Within ML-HSE06, cubic Cd3Cr2Te3O12 (space group Ia-3d) is found to have an estimated band gap of 3.2 eV.
Within ML-r2SCAN+rVV10, NiS(10-11) [R3m] on top of SrS(100) [Fm-3m] (remark: this method failed a lab check) is found to have a work of separation of 0.7 J/m².
BaPb2SnTe4 (space group R-3m) (temperature: 300) was studied in ML-r2SCAN+rVV10, where its mean lattice thermal conductivity with one isotope of each element at 300 K by the Boltzmann equation in r2SCAN equals 0.7 W/(m K).
CoAl(110) on a MoSi-ended Mo3Si(001) (A15 type) substrate was studied in ML-r2SCAN+rVV10 (remark: this method failed a lab check), where its work of separation equals 3.8 J/m².
Pd(001) on a MgF2(110) (rutile type) substrate was studied in ML-r2SCAN+rVV10 with HSE06 band edges, where its electron barrier equals 3.4 eV.
Within ML-r2SCAN, orthorhombic Ac3NO3 (space group Pnma) is found to have a mean lattice thermal conductivity with one isotope of each element at 300 K by the Boltzmann equation in r2SCAN of 2.9 W/(m K).
Within ML-r2SCAN, the (010) surface of monoclinic LiCd2InSb4 (space group Pc) (from the bulk band edges) is found to have an ionization energy of 4.5 eV.
a-Y2O3-Al2O3-TiO2 (molar ratio 70.4:14.8:14.8) was studied in ML-r2SCAN (remark: a learned potential made the glass), where its estimated gap with tail states equals 3.7 eV.